To the reader: each result here is what a machine-learned model estimates the named functional would give, not a calculation or measurement. Some random noise has been added.

This section concerns the CuZn(110)/Co2Si-type Ni2Si(210) junction incorporating 7.3e14 atoms/cm² of N (remark: this method has passed no lab check, and failed one on pairs that react), whose interfacial work of separation in estimated r2SCAN+rVV10 is 2.4 J/m2.
Estimated r2SCAN puts the work of adhesion (energy per area to part the interface into relaxed surfaces, leaving the impurity where the energy is lower) for the Ag(001)/TaN(10-10) (tungsten carbide structure) junction incorporating 3.2 C atoms per square nanometre (remark: not checked against measurements) at 1.2 J/m².
Based on estimated r2SCAN+rVV10, the relaxed interfacial work of separation for Li(110)/B-ended TiB2(0001) (aluminium diboride structure) with Ti at a coverage of 0.22 ML between film and substrate (remark: this method has passed no lab check, and failed one on pairs that react) is estimated at 3.8 J/m².
Note that the estimated r2SCAN work of adhesion (energy per area to part the interface into relaxed surfaces, leaving the impurity where the energy is lower) for a layer of Au(111) on a substrate of B-type pentoxide-type Nb2O5(111) with O at a dose of 5.0e14 cm^-2 sandwiched between them (remark: not checked against measurements) is about 0.25 J/m2.
The estimated r2SCAN relaxed interfacial work of separation for an interface holding S at 0.22 monolayer coverage between Zn(0001) and HfSi(111) (FeB structure) (remark: not checked against measurements) is about 0.7 J/m2.
The value we adopt for the estimated r2SCAN relaxed work of separation (cost per unit area of detaching the film, with the impurity on the more favourable face) of the Pd(111)/rock salt-type TiN(001) boundary decorated with 7.8e14 atoms/cm² of Cl (remark: not checked against measurements) is 0.5 J/m².
In estimated r2SCAN, the work of separation after relaxation associated with Mo-ended Mo2B(001) (CuAl2 structure) covered first with C at an areal density of 9.3 nm^-2 and then with Sn(100) (remark: not checked against measurements) is about 0.6 J/m².
The estimated r2SCAN interfacial work of separation for Au(111)/Ta-ended Ta2N(0001) (ε-Fe2N structure) with a sheet density of 5.2e14 C atoms per cm² between film and substrate (remark: not checked against measurements) is about 2.0 J/m².
Estimated r2SCAN+rVV10 predicts the relaxed work of adhesion for the interface between Nb(110) and delafossite-type PtCoO2(01-12) containing an amount of B equivalent to 1/4 ML (remark: this method has passed no lab check, and failed one on pairs that react) to be about 3.9 J/m².
The estimated r2SCAN functional places the separation energy per unit area (after relaxation, impurity kept on the side that minimizes the energy) for the Ni(111)/fluorite-type BaF2(111) boundary decorated with N at a dose of 1.2e15 cm^-2 (remark: not checked against measurements) at 0.0 J/m².
Our estimated r2SCAN+rVV10 estimate of the relaxed interfacial work of separation for the interface between Os(0001) and HfO2(101) (tetragonal zirconia structure) containing B at an areal density of 6.7 nm^-2 (remark: this method failed a lab check: a work of adhesion's change between two substrates) is about 2.5 J/m².
Within estimated r2SCAN+rVV10, the interfacial work of separation (both surfaces relaxed, impurity retained by the one that binds it more strongly) for the Cu(111)/Al-ended 211 MAX-type Nb2AlC(0001) interface after the addition of 0.38 ML of N (remark: this method has passed no lab check, and failed one on pairs that react) comes to 1.4 J/m².
The estimated r2SCAN separation energy per unit area (after relaxation, impurity kept on the side that minimizes the energy) for Ti2N(111) (anti-rutile structure) covered first with 0.18 ML of Cl and then with Cu(111) (remark: not checked against measurements) is 0.5 J/m².
Our estimated r2SCAN+rVV10 estimate of the relaxed film-substrate work of separation for the Zn(0001)/AlF3(11-20) (rhombohedral trifluoride structure) stack with H at a dose of 4.3e14 cm^-2 between the layers (remark: this method failed a lab check: a work of adhesion's change between two substrates) is 0.3 J/m2.
The estimated r2SCAN functional places the relaxed work of separation (cost per unit area of detaching the film, with the impurity on the more favourable face) for an overlayer of CoAl(110) on B-ended ScB2(0001) (aluminium diboride structure) with a sheet density of 3.5e14 O atoms per cm² at the buried interface (remark: not checked against measurements) at 2.8 J/m2.
In this work, the relaxed adhesion energy (work per area to split the interface, minimized over which surface keeps the impurity) for Mo(110)/HfO2(001) (tetragonal zirconia structure) with 11.0 atoms of Zr per square nanometre between film and substrate (remark: not checked against measurements) at the estimated r2SCAN level is 1.87 J/m².
Estimated r2SCAN+rVV10 interfacial work of separation (both surfaces relaxed, impurity retained by the one that binds it more strongly) for Be(0001) bonded to Nb-ended NbB2(0001) (aluminium diboride structure) with a sheet density of 1.0e15 B atoms per cm² in between (remark: this method has passed no lab check, and failed one on pairs that react): 4.71 J/m².
